Estimated by a model fitted to DFT

estimated HSE06 predicts that Fe_i migration in 3C-SiC (q = +1) has a migration barrier of 2.47 eV.